Machine-learning estimates, not calculations

Al2O3 (C2/m), Co migration by the interstitial mechanism, θ-phase, charge +3 by surrogate r²SCAN => migration barrier 1.36 eV